Ca2Y2O5 in I4/mmm, (105) surface, from the bulk band edges by ML-r2SCAN+U => ionization potential 4.44 eV
ZnSnP2 in P-42c, (001) surface, from the bulk band edges by ML-DFT-HSE06 => ionization potential 5.31 eV
C$_{20}$H$_{26}$MnN$_4$As$_{12}$U$_2$ in P-1, (01-1) facet, from the bulk band edges by ML-r2SCAN+rVV10 => ionization potential 4.40 eV
Cr$_2$OSe in P2$_1$/m, (12-1) facet, from the bulk band edges by ML-DFT-HSE06 => ionization potential 5.14 eV
SnCu$_3$BiS$_4$ in Pbca, (001) facet, from the bulk band edges by ML-DFT-HSE06 => ionization potential 5.29 eV
HoKTe$_2$ in R-3m, (0001) facet, from the bulk band edges by ML-DFT-HSE06 (remark: 4f levels left out) => ionization potential 2.05 eV
Pb$_2$RbI$_4$Br in P2$_1$/c, (011) facet, from the bulk band edges by ML-DFT-HSE06 => ionization potential 6.58 eV
LiCs$_2$SbCl$_6$ in Fm-3m, (110) facet, from the bulk band edges by ML-DFT-HSE06 => ionization potential 6.70 eV
SrMg$_2$O$_3$ in Immm, (103) facet, from the bulk band edges by ML-DFT-HSE06 => ionization potential 5.11 eV
tungsten(IV) oxide in Fd-3m, (110) facet, from the bulk band edges by ML-DFT-HSE06 => ionization potential 5.42 eV
cadmium diphosphate in C2/m, (20-1) facet, from the bulk band edges by ML-DFT-HSE06 => ionization potential 8.93 eV
GaYO$_3$ in R-3, (10-11) facet, from the bulk band edges by ML-DFT-r2SCAN => ionization potential 6.96 eV